Note: every value here is a machine-learned estimate of the named method's result; none was calculated or measured. Some random noise has been added.

Density functional theory with surrogate DFT-HSE06 puts the association energy (neutral pair from neutral constituents, > 0 is attractive) for Sb on O's site next to interstitial F in hexagonal La2O3 (P-3m1) at 0.10 eV.
Note on interstitial F next to interstitial vanadium in MgO (Fm-3m): binding energy (positive if they attract) (between neutral defects) with surrogate DFT-HSE06 is 6.18 eV.
With surrogate DFT-HSE06, the complex binding energy (energy released on pairing) for neutral pair from neutral constituents for Ge on In's site next to interstitial Mn in CuAu-I ordered InGaAs2 (P-4m2, an ordered alloy) is 0.2 eV.
The E_bind (neutral pair from neutral constituents, energy released on pairing) for the vacancy-hafnium pair (V_Zn–Hfᵢ) in ZnO, according to surrogate DFT-HSE06, is about 8.20 eV.
Density functional theory with surrogate DFT-HSE06 puts the binding energy (positive if they attract) (between neutral defects) for the vacancy-lithium pair (VZn–LiZn) in zinc-blende ZnSe at about 0.24 eV.
For Cl on S's site next to Cr on W's site in 2H-WS2 (P63/mmc), the E$_b$ (positive if bound) for neutral pair from neutral constituents expected from surrogate DFT-HSE06 is about 1.3 eV.
For Na on Zn's site next to interstitial Cr in wurtzite ZnO (P63mc), surrogate DFT-HSE06 gives the E_b (neutral pair from neutral constituents, > 0 is attractive) as about 3.9 eV.
The surrogate DFT-HSE06 functional places the binding energy (positive if they attract) (between neutral defects) for the V_Zn–Pt_Zn complex in zinc-blende ZnS (F-43m) at 2.8 eV.
Within surrogate DFT-HSE06, the pair binding energy (> 0 is attractive) for neutral pair from neutral constituents for F_O-Br_O in bixbyite In2O3 comes to 0.4 eV.
For a vacancy of O next to As on O's site in wurtzite ZnO (P63mc), the association energy for neutral pair from neutral constituents (positive means attraction) at the surrogate DFT-HSE06 level of theory is 1.4 eV.
